Estimates from a network trained on simulations for possibly hypothetical materials

ML-r2SCAN, with HSE06's ε∞ predicts that monoclinic Li<sub>2</sub>MnZrO<sub>4</sub> (space group Pc) has a static permittivity of 13.2.
ML-r2SCAN+rVV10 gives Cr(110) [Im-3m] on a SrMnO<sub>3</sub>(111) [Pm-3m] substrate (remark: this method failed a lab check) a work of separation of 3.33 J/m².
an ML model of a dielectric-dependent hybrid + spin-orbit coupling gives KTaO<sub>3</sub>/LaAl<sub>0.5</sub>Sc<sub>0.5</sub>O<sub>3</sub> on Sr<sub>0.5</sub>Pb<sub>0.5</sub>Hf<sub>0.5</sub>Sn<sub>0.5</sub>O<sub>3</sub>(001) (remark: this method failed a lab check) an electron barrier from the first layer into the second of 2.46 eV.
ML-HSE06 gives a (101) slab of tetragonal Cu<sub>2</sub>MgGeSe<sub>4</sub> (space group I-42m) (from the bulk band edges) an ionization energy of 5.81 eV.
ML-r2SCAN+U+rVV10 gives monoclinic Ca<sub>2</sub>MgMoO<sub>6</sub> (space group P2<sub>1</sub>/c) a shear modulus of 87 GPa.
ML-r2SCAN+U predicts that SrZnNiO3 (space group Cmcm) has a mean electron mass of 0.67 m_e.
ML-r2SCAN with HSE06 band edges predicts that O vacancy in Na2HfGeO5 (space group Cmc21) (remark: further charges may be stable) has a transition level above valence band (0/-1) of 4.86 eV.
ML-r2SCAN gives orthorhombic Li<sub>2</sub>NbSbO<sub>6</sub> (space group P222<sub>1</sub>) an energy of formation of -2.31 eV/atom.
ML-r2SCAN+rVV10 with HSE06 band edges predicts that ML α-In<sub>2</sub>Se<sub>3</sub> (tetrahedral In down) on a Co(10-10) electrode (remark: this method failed a lab check) has an electron barrier of 0.20 eV.
ML-r2SCAN+rVV10 with HSE06 band edges gives a Sn<sub>Bi</sub> center in orthorhombic BiPS<sub>4</sub> (space group Ibca) (optimal growth conditions for forming the defect) (remark: further charges may be stable) a formation energy with Fermi level in mid gap of 0.52 eV.
ML-r2SCAN+rVV10 predicts that the Cu<sub>3</sub>Au(111)–orthorhombic perovskite-type NaTaO<sub>3</sub>(120) interface (remark: this method failed a lab check) has a work of separation of 0.62 J/m².
ML-r2SCAN gives monoclinic Ca<sub>3</sub>In<sub>2</sub>P<sub>4</sub> (space group C2/c) a shear modulus of 29.6 GPa.
ML-r2SCAN+rVV10 predicts that amorphous Si67Co21La12 oxide (remark: a learned potential made the glass) has a density of 3.25 g/cm³.
ML-r2SCAN predicts that orthorhombic Mg<sub>2</sub>TaN<sub>3</sub> (space group Cmme) has an electronic permittivity by r2SCAN of 5.40.
ML-r2SCAN predicts that monoclinic Mg<sub>6</sub>Be<sub>4</sub>H<sub>5</sub>N<sub>5</sub> (space group Pm) has a hole mass of 1.63 m_e.
ML-HSE06 + spin-orbit coupling gives SiGe (87.5% Ge)/SiGe (96.875% Ge) on Al<sub>0.375</sub>Ga<sub>0.625</sub>P(001) (remark: this method failed a lab check) an electron barrier from the first layer into the second of 0.00 eV.
ML-r2SCAN predicts that orthorhombic Cu<sub>2</sub>SiSe<sub>2</sub>Te (space group Cmc2<sub>1</sub>) has a mean lattice thermal conductivity with one isotope of each element at 300 K by the Boltzmann equation in r2SCAN of 4.5 W/(m K).
ML-r2SCAN gives a neutral Si vacancy in TaNiSi (space group Pnma) (Si-rich) a defect formation energy of 3.51 eV.
ML-r2SCAN gives amorphous silicon lanthanum hafnium oxide (La/(Si+La+Hf) = 0.36, Hf/(Si+La+Hf) = 0.13) (remark: a learned potential made the glass) a static dielectric constant of 12.5.
an ML model of a dielectric-dependent hybrid + spin-orbit coupling predicts that β-Al<sub>0.75</sub>In<sub>0.5</sub>Ga<sub>0.75</sub>O<sub>3</sub>/β-Al<sub>0.25</sub>In<sub>0.5</sub>Ga<sub>1.25</sub>O<sub>3</sub> on β-Al<sub>1.25</sub>In<sub>0.5</sub>Ga<sub>0.25</sub>O<sub>3</sub>(010) (remark: this method failed a lab check) has a hole barrier from the first layer into the second of -0.10 eV.
ML-r2SCAN predicts that a (10-14) slab of rhombohedral ordered RbBr<sub>0.5</sub>Cl<sub>0.5</sub> (space group R-3m) has a surface energy of 0.14 J/m2.
ML-r2SCAN+U+rVV10 predicts that trigonal Na<sub>2</sub>V<sub>2</sub>CuO<sub>5</sub> (space group P3m1) has a shear modulus of 62 GPa.
ML-r2SCAN+rVV10 gives Li2NdCuOTeS (space group Pmmn) a hole mass of 0.61 m_e.
ML-r2SCAN+rVV10 predicts that BaO(100) [Fm-3m] on a CuBS<sub>2</sub>(110) [I-42d] substrate (remark: this method failed a lab check) has a work of separation of 0.35 J/m².